Machine-learning estimates, not calculations

Pm-3m ScAl3(100) on I4/mcm TiSb2(110) by ML-predicted r²SCAN+rVV10 → work of separation 1.89 J/m²
tetragonal Ir3Si(001)/polar orthorhombic ZrO2(100) by ML-predicted r²SCAN+rVV10 (remark: this method failed a lab check: work of separation) → work of separation 1.83 J/m²
P-6m2 MoP(10-10) on Pm-3m ScF3(110) by ML-predicted r²SCAN+rVV10 (remark: this method failed a lab check: work of separation) → work of separation 0.2 J/m²
hexagonal Ru(10-10)/hexagonal Sm(0001) by ML-predicted r²SCAN+rVV10 → work of separation 4.13 J/m²
orthorhombic Pd3B(010)/α-Co2Si(001) by ML-predicted r²SCAN+rVV10 → work of separation 3.23 J/m²
cubic Nb3Sn(110)/orthorhombic Si2N2O(110) by ML-predicted r²SCAN+rVV10 (remark: this method failed a lab check: work of separation) → work of separation 2.73 J/m²
face-centered cubic Pd(110)/orthorhombic BaBr2(101) by ML-predicted r²SCAN+rVV10 (remark: this method failed a lab check: work of separation) → work of separation 0.88 J/m²
I41/amd Sn(110) on Cmcm FeAl6(100) by ML-predicted r²SCAN+rVV10 → work of separation 1.48 J/m²
full-Heusler Co2FeAl(110)/hexagonal YSi2(11-20) by ML-predicted r²SCAN+rVV10 → work of separation 2.99 J/m²
Pt(111) on Zr-ended ZrB2(0001) (aluminium diboride structure) by ML-predicted r²SCAN+rVV10 (remark: this method has passed no lab check, and failed one on pairs that react) → work of separation 6.05 J/m²
orthorhombic NbB(001)/cubic Fe(100) by ML-predicted r²SCAN+rVV10 → work of separation 4.09 J/m²
tetragonal NbP(001)/orthorhombic Si2CN4(100) by ML-predicted r²SCAN+rVV10 (remark: this method failed a lab check: work of separation) → work of separation 2.82 J/m²
hexagonal Ru(10-10)/orthorhombic HfSi2(021) by ML-predicted r²SCAN+rVV10 → work of separation 4.82 J/m²
P-6m2 NbN(10-10) on Pm-3m TmTl(110) by ML-predicted r²SCAN+rVV10 → work of separation 2.46 J/m²
tetragonal TiGa3(101)/orthorhombic BeSiN2(010) by ML-predicted r²SCAN+rVV10 (remark: this method failed a lab check: work of separation) → work of separation 1.83 J/m²
NaCl-type NaI(100)/cubic AgSbF6(100) by ML-predicted r²SCAN+rVV10 → work of separation 0.62 J/m²
hexagonal LaGa2(10-11)/hexagonal La(0001) by ML-predicted r²SCAN+rVV10 → work of separation 1.95 J/m²
MgCu2-type HfMo2(100)/cubic LuRh2(100) by ML-predicted r²SCAN+rVV10 → work of separation 5.98 J/m²
hexagonal Zn(0001)/rhombohedral RbSmO2(10-11) by ML-predicted r²SCAN+rVV10 (remark: this method failed a lab check: work of separation) → work of separation 0.53 J/m²
cubic SrCl2(111)/cubic GaSb(111)A by ML-predicted r²SCAN+rVV10 → work of separation 0.23 J/m²
orthorhombic Cr3C2(100)/CuAu-I-type MnPt(110) by ML-predicted r²SCAN+rVV10 → work of separation 4.17 J/m²
tetragonal Nb4N5(001)/tetragonal Zr2Si(001) by ML-predicted r²SCAN+rVV10 → work of separation 3.86 J/m²
cubic K2SnCl6(100)/orthorhombic CaSO4(010) by ML-predicted r²SCAN+rVV10 → work of separation 0.4 J/m²
orthorhombic perovskite NdRhO3(100)/cubic Th3P4(110) by ML-predicted r²SCAN+rVV10 → work of separation 2.8 J/m²